Within ML-r²SCAN+U, Y2ZrTiCr2O10 [P41] is found to have an effective hole mass of 11.3 m_e.